Surrogate-model predictions

| compound | method | remark | ideal work of separation [J m-2] |
|---|---|---|---|
| CuSe<sub>2</sub>(001) (Pnnm) on top of AlGaN<sub>2</sub>(110) (Pmc2<sub>1</sub>) [wurtzite (10-10)] | ML-r2SCAN+rVV10 | this method failed a lab check: work of separation | 1.3 |
| Ti<sub>2</sub>AlN(0001) (P6<sub>3</sub>/mmc) on top of LaB<sub>6</sub>(111) (Pm-3m) | ML-r2SCAN+rVV10 | - | 4.1 |
| MgAu(100) (Pm-3m) on top of ZrN(100) (Fm-3m) | ML-r2SCAN+rVV10 | - | 2.3 |
| PtTe(0001) (R-3m) on top of LaYO<sub>3</sub>(110) (Pnma) | ML-r2SCAN+rVV10 | this method failed a lab check: work of separation | 0.5 |
| P6/mmm YSi2(11-20) on I222 Ag2BaSnS4(100) | ML-r2SCAN+rVV10 | this method failed a lab check: work of separation | 1 |
| LuMg(110) (Pm-3m) on top of Nb<sub>3</sub>Si(110) (P4<sub>2</sub>/n) | ML-r2SCAN+rVV10 | - | 3 |
| LuIr<sub>2</sub>(100) (Fd-3m) on top of HfW<sub>2</sub>(100) (Fd-3m) | ML-r2SCAN+rVV10 | - | 6.6 |
| CdSiAs<sub>2</sub>(101) (I-42d) on top of KTaO<sub>3</sub>(110) (Pm-3m) | ML-r2SCAN+rVV10 | - | 0.7 |
| Ir(001) coating on Sc-terminated ScB<sub>2</sub>(0001) | ML-r2SCAN+rVV10 | this method has passed no lab check, and failed one on pairs that react | 6 |
| ScNi<sub>2</sub>(110) (Fd-3m) on top of VP(10-10) (P6<sub>3</sub>/mmc) | ML-r2SCAN+rVV10 | - | 3.5 |
| VIr<sub>3</sub>(100) (Pm-3m) on top of Hf<sub>5</sub>Si<sub>3</sub>(10-10) (P6<sub>3</sub>/mcm) | ML-r2SCAN+rVV10 | - | 6 |
| KNdS<sub>2</sub>(0001) (R-3m) on top of ZrO<sub>2</sub>(111) (Fm-3m) | ML-r2SCAN+rVV10 | - | 0.2 |
| P213 CoSi(111) on Pnma Pt2Ge3(100) | ML-r2SCAN+rVV10 | - | 3.6 |
| YPt<sub>3</sub>(100) (Pm-3m) on top of Ba<sub>2</sub>ZrO<sub>4</sub>(001) (I4/mmm) | ML-r2SCAN+rVV10 | this method failed a lab check: work of separation | 1.9 |
| CsS(010) (Immm) on top of GaS(0001) (P6<sub>3</sub>/mmc) | ML-r2SCAN+rVV10 | - | 0.2 |
| Cu<sub>2</sub>CdSiTe<sub>4</sub>(001) (I-42m) on top of MgSiAs<sub>2</sub>(101) (I-42d) | ML-r2SCAN+rVV10 | - | 0.8 |
| YSi<sub>2</sub>(103) (I4<sub>1</sub>/amd) on top of ScGe<sub>2</sub>(010) (Cmcm) | ML-r2SCAN+rVV10 | - | 1.9 |
| Pm(0001) (P6<sub>3</sub>/mmc) on top of SrMg<sub>2</sub>Bi<sub>2</sub>(0001) (P-3m1) | ML-r2SCAN+rVV10 | this method failed a lab check: work of separation | 1.5 |
| Fm-3m Al(110) on P6422 TaSi2(10-10) | ML-r2SCAN+rVV10 | - | 3.4 |
| Li(110) coating on Mo-terminated Mo<sub>2</sub>B(001) | ML-r2SCAN+rVV10 | this method has passed no lab check, and failed one on pairs that react | 2.2 |
| Ni<sub>2</sub>B(110) (I4/mcm) on top of CdSe(10-10) (P6<sub>3</sub>mc) | ML-r2SCAN+rVV10 | this method failed a lab check: work of separation | 2 |
| Cu<sub>3</sub>Ge(100) (Pmmn) on top of MoTe<sub>2</sub>(0001) (P6<sub>3</sub>/mmc) | ML-r2SCAN+rVV10 | this method failed a lab check: work of separation | 0.7 |
| TaB(010) (Cmcm) on top of Cs<sub>2</sub>S<sub>3</sub>(110) (Cmc2<sub>1</sub>) | ML-r2SCAN+rVV10 | this method failed a lab check: work of separation | 1.3 |
| NdZn(110) (Pm-3m) on top of YSi<sub>2</sub>(001) (I4<sub>1</sub>/amd) | ML-r2SCAN+rVV10 | - | 2.2 |